Values estimated by a neural network for possibly hypothetical materials:

crystal; symmetry; functional; volume per atom [A^3/atom]
VMg4; C2/m, no. 12; ML-GGA-PBEsol; 19.8